Q: What does an ML model of a learned potential give for amorphous Y0.54Si0.37Ti0.09O0.901N0.552?
A: The mass per unit volume is 4.34 g/cm3.

Task: estimate the ML model of a learned potential result for amorphous Sb65Sc35 oxynitride with 35% N.
Answer: mass per unit volume 4.89 g/cm3

Task: estimate the ML model of a learned potential result for amorphous Ge24Si12S64.
Answer: mass per unit volume 2.35 g/cm3

Task: estimate the ML model of a learned potential result for amorphous Ga9Te85S6.
Answer: mass per unit volume 5.57 g/cm3

Task: estimate the ML model of a learned potential result for amorphous Al11Ge27As16S46.
Answer: mass per unit volume 3.34 g/cm3

Q: What does an ML model of a learned potential give for amorphous La72As28 oxynitride with 16% N?
A: The mass per unit volume is 5.64 g/cm3.

Task: estimate the ML model of a learned potential result for amorphous Ge18Si15As32S35.
Answer: mass per unit volume 3.21 g/cm3

Task: estimate the ML model of a learned potential result for amorphous Ge29Si6Sb24Se41.
Answer: mass per unit volume 4.80 g/cm3

Task: estimate the ML model of a learned potential result for amorphous Si0.72Al0.28O0.989N0.581.
Answer: mass per unit volume 2.70 g/cm3

Task: estimate the ML model of a learned potential result for amorphous As39Ge12Te38Se11.
Answer: mass per unit volume 4.97 g/cm3

Task: estimate the ML model of a learned potential result for amorphous S14Ge15Te71.
Answer: mass per unit volume 5.10 g/cm3

Task: estimate the ML model of a learned potential result for amorphous Ge14Si28S58.
Answer: mass per unit volume 2.04 g/cm3